Machine-learning estimates, not calculations

crystal, symmetry, system, theory, remark, result
theta-Al₂O₃, -, Hf replacing Al neighboring Ba replacing Al, surrogate HSE06, shallow levels aren't counted, (0/−) acceptor level above the valence band 6.03 eV
MgO, -, "Sbᵢ diffusion, singly positive", ML-estimated r2SCAN, -, migration barrier 0.82 eV
HfO2, Pca21, "Ti migration by the interstitial mechanism, polar orthorhombic, charge +1", surrogate r2SCAN, -, migration barrier 2.72 eV
cubic BN, -, Re replacing B neighboring Ni replacing B, ML-estimated HSE06, shallow levels aren't counted, (0/−) acceptor level above the valence band 3.86 eV
ordered zinc-blende InGaAs₂, -, "Yᵢ diffusion, triply positive", estimated r2SCAN, -, migration barrier 1.38 eV
zinc-blende AlAs, F-43m, In on Al's site next to interstitial O, ML-estimated HSE06, -, "binding energy (neutral defects, energy released on pairing) -0.02 eV"
2H-WSe2, P63/mmc, As on Se's site next to Nb on W's site, surrogate HSE06, -, "binding energy (neutral defects, energy released on pairing) 0.2 eV"
CdTe, -, "Moᵢ diffusion, singly positive", ML-estimated r2SCAN, -, migration barrier 0.72 eV
wurtzite BeO, P63mc, Br on O's site next to interstitial O, estimated HSE06, -, "binding energy (Br_O•• + Oᵢ• → (Br_O–Oᵢ)•••, energy released on pairing) -0.05 eV"
wurtzite AlN, P63mc, Ga on Al's site next to interstitial Cr, ML-HSE06, -, "binding energy (Ga_Al× + Crᵢ•• → (Ga_Al–Crᵢ)••, energy released on pairing) 0.08 eV"
InP, -, interstitial Cl atom neighboring Ta replacing In, ML-predicted HSE06, -, "binding energy (Ta_In• + Clᵢ′ → (Ta_In–Clᵢ)×, energy released on pairing) 0.82 eV"
rhombohedral LaAlO₃, -, O vacancy neighboring B replacing La, ML-predicted HSE06, shallow levels aren't counted, (2+/+) double donor level above the valence band 3.84 eV
argutite (GeO₂), -, Mg replacing Ge neighboring As replacing Ge, estimated HSE06, -, "binding energy (neutral defects, energy released on pairing) 3.71 eV"
beta-Ga₂O₃, -, Sr replacing Ga neighboring Sr replacing Ga, ML-HSE06, -, "binding energy (Sr_Ga× + Sr_Ga× → (Sr_Ga–Sr_Ga)×, energy released on pairing) 0.54 eV"
quartz (SiO₂), P3₂21, interstitial Na atom neighboring As replacing Si, estimated HSE06, -, "binding energy (As_Si′ + Naᵢ• → (As_Si–Naᵢ)×, energy released on pairing) 1.65 eV"
4H-SiC, -, interstitial Co atom neighboring a C vacancy, ML-HSE06, shallow levels aren't counted, (0/−) acceptor level above the valence band 2.48 eV